Task: estimate the ML-r2SCAN+rVV10 with HSE06 band edges result for the hexagonal LaGa<sub>2</sub>(0001)/InSe(0001) [P6<sub>3</sub>/mmc] interface (remark: this method failed a lab check).
Answer: Schottky barrier to the conduction band 0.54 eV

Task: estimate the ML-r2SCAN+rVV10 result for a (010) slab of BaCu<sub>2</sub>In<sub>2</sub> (C2/m, monoclinic).
Answer: WF 3.45 eV

Q: What does ML-r2SCAN meta-GGA give for Ba<sub>4</sub>Ce<sub>2</sub>Si<sub>2</sub>TeO<sub>6</sub> (Cmcm, orthorhombic)?
A: The bulk modulus B<sub>0</sub> is 59 GPa.

Q: What does ML-r2SCAN meta-GGA give for a (102) slab of Ag<sub>2</sub>CdGeS<sub>4</sub> (I-42m, tetragonal)?
A: The surface energy is 0.42 J/m2.

Task: estimate the ML model of a dielectric-dependent hybrid+SOC result for AgNbO3/LaScO3 on LaAl0.5Sc0.5O3(001) (remark: this method failed a lab check).
Answer: valence band offset E<sub>v</sub>(AgNbO<sub>3</sub>) − E<sub>v</sub>(LaScO<sub>3</sub>) 0.87 eV

Q: What does ML-r2SCAN meta-GGA give for Zn<sub>4</sub>GeSiC<sub>2</sub> (P-6m2, hexagonal)?
A: The ΔH<sub>f</sub> is 0.16 eV atom⁻¹.

Q: What does ML-r2SCAN+rVV10 with HSE06 band edges give for Fm-3m BaTe(100) on Pa-3 SrN2O6(100)?
A: The valence band offset E<sub>v</sub>(BaTe) − E<sub>v</sub>(SrN<sub>2</sub>O<sub>6</sub>) is 4.73 eV.

Task: estimate the ML-r2SCAN with HSE06 band edges result for interstitial Ag (Ag<sub>i</sub>) in YAgO<sub>2</sub> (R-3m, rhombohedral) (remark: further charges may be stable).
Answer: (+/0) charge transition level above the VBM 2.70 eV